Predictions of a model fitted to DFT for real and hypothetical materials.

We ran an ML model of the study of a defect (r2SCAN, against HSE06's band edges) on H_{i} in TaLuO4 (P2/c, no. 13) (remark: further charges may be stable) and found that its defect's formation energy in mid-gap, under the growth that favours it is 0.98 eV.